ML-r²SCAN+rVV10 predicts that amorphous As58Ge11Te31 (remark: a learned potential made the glass) has a volumetric mass density of 5.13 g/cm³.